Predictions of a model fitted to DFT for real and hypothetical materials (not calculations):

[ML-HSE06 + SOC] Ge–GaAs1−xPx (x = 0.1875) heterointerface, strained to Si0.25Ge0.75 (001) (remark: this method failed a lab check): valence band lineup (Ge measured from GaAs0.8125P0.1875) = 0.7 eV